Q: What does ML-DFT (r2SCAN) give for cubic B3AlN4 (No. 215)?
A: The shear modulus is 238 GPa.

Q: What does ML-DD-RSH-CAM give for vanadium replacing titanium in orthorhombic Ti3Sn7O20 (No. 65) (remark: further charges may be stable)?
A: The transition level above valence band (0/-1) is 2.68 eV.

Q: What does ML-hybrid DFT (HSE06) give for CsCu2NbTe4 (Ama2)?
A: The predicted band gap is 1.62 eV.

Task: estimate the ML-DFT (r2SCAN) result for LaZr in contact with HfO2 (remark: a learned potential made the glass; this method failed a lab check).
Answer: effective work function 3.31 eV

Task: estimate the ML-r2SCAN on a learned potential's paths result for hydrogen vacancy migration in rhombohedral C20H40CuN6O8 (No. 146) (ion charge: 2, path: the easiest).
Answer: migration barrier 0.67 eV

Task: estimate the ML-DFT (r2SCAN) result for orthorhombic Ti3O4F (No. 63).
Answer: predicted band gap 0.00 eV

Q: What does ML-DFT (r2SCAN) give for NpSn3 (Pm-3m)?
A: The phonon-limited resistivity at 300 K is 32.3 μΩ cm.

Task: estimate the ML-r2SCAN+rVV10 result for amorphous Ti66Ga34 oxide (remark: a learned potential made the glass).
Answer: density 4.28 g/cm³